Estimated by a model fitted to DFT

Within ML-estimated r²SCAN+rVV10, a Pt(111) coating on Ta2C(01−12) (remark: this method has passed no lab check, and failed one on pairs that react) is found to have a work of separation of 5 J/m².

Within ML-estimated r²SCAN+rVV10, Ce(111) on BeO(10−10) (wurtzite structure) (remark: this method failed a lab check: a work of adhesion's change between two substrates) is found to have a work of separation of 1 J/m².

Within ML-estimated r²SCAN+rVV10, hexagonal Lu(10-10) on tetragonal Zr2Ni(101) is found to have a work of separation of 2.9 J/m².

hexagonal TaB2(0001) on cubic Pd(111) was studied in ML-estimated r²SCAN+rVV10, where its work of separation equals 5.6 J/m².

cubic YSe(100) on cubic ScPt3(110) was studied in ML-estimated r²SCAN+rVV10, where its work of separation equals 3 J/m².

tetragonal AgGaTe2(101) on rhombohedral Bi2GeTe4(0001) was studied in ML-estimated r²SCAN+rVV10, where its work of separation equals 0.2 J/m².

P21/c Pt5Se4(001) on R-3c Ni3C(10-14) was studied in ML-estimated r²SCAN+rVV10, where its work of separation equals 2.8 J/m².

Pm-3m CsPbCl3(100) on P-421m BaTe3(001) was studied in ML-estimated r²SCAN+rVV10, where its work of separation equals 0.2 J/m².

Pm-3m HoRh(110) on Pnma LaInO3(001) was studied in ML-estimated r²SCAN+rVV10 (remark: this method failed a lab check: work of separation), where its work of separation equals 2.6 J/m².

Within ML-estimated r²SCAN+rVV10, C2/m Ni3Sn4(001) on Pm-3m BaSnO3(110) (remark: this method failed a lab check: work of separation) is found to have a work of separation of 1.3 J/m².

Within ML-estimated r²SCAN+rVV10, P63/m Ba4Ta2O9(0001) on Fm-3m ZrO2(111) is found to have a work of separation of 0.4 J/m².

orthorhombic YGe(111) on cubic Cu(110) was studied in ML-estimated r²SCAN+rVV10, where its work of separation equals 2.6 J/m².

orthorhombic KCuO2(010) on tetragonal CdSiAs2(110) was studied in ML-estimated r²SCAN+rVV10, where its work of separation equals 0.3 J/m².

tetragonal Fe2B(001) on SiO2(110) (I-42d) was studied in ML-estimated r²SCAN+rVV10 (remark: this method failed a lab check: work of separation), where its work of separation equals 2.3 J/m².

Within ML-estimated r²SCAN+rVV10, hexagonal CaAgP(10-10) on hexagonal GaS(0001) is found to have a work of separation of 0.5 J/m².

cubic Rh(100) on hexagonal Ti3AlC2(0001) was studied in ML-estimated r²SCAN+rVV10, where its work of separation equals 6.3 J/m².

Ga(010) on ScB2(10−11) (aluminium diboride structure) was studied in ML-estimated r²SCAN+rVV10 (remark: this method has passed no lab check, and failed one on pairs that react), where its work of separation equals 2.3 J/m².

orthorhombic HfTe5(021) on tetragonal HgCdTe2(100) [zincblende (110)] was studied in ML-estimated r²SCAN+rVV10 (remark: this method failed a lab check: work of separation), where its work of separation equals 0.2 J/m².

tetragonal Pt2Si(100) on rhombohedral Ni3S2(01-12) was studied in ML-estimated r²SCAN+rVV10, where its work of separation equals 3 J/m².

Pm-3m Ni3Ge(100) on P2/c GdTaO4(11-1) was studied in ML-estimated r²SCAN+rVV10 (remark: this method failed a lab check: work of separation), where its work of separation equals 1.6 J/m².

cubic Co(100) on hexagonal Pt2Si3(10-10) was studied in ML-estimated r²SCAN+rVV10, where its work of separation equals 3.4 J/m².

tetragonal Hf2Ge(211) on hexagonal Ti2AlN(0001) was studied in ML-estimated r²SCAN+rVV10, where its work of separation equals 4.1 J/m².

hexagonal Zr2InN(0001) on tetragonal BiOI(001) was studied in ML-estimated r²SCAN+rVV10 (remark: this method failed a lab check: work of separation), where its work of separation equals 0.9 J/m².

Within ML-estimated r²SCAN+rVV10, orthorhombic Cu2SnTe3(101) on monoclinic In2Ge2O7(010) (remark: this method failed a lab check: work of separation) is found to have a work of separation of 1 J/m².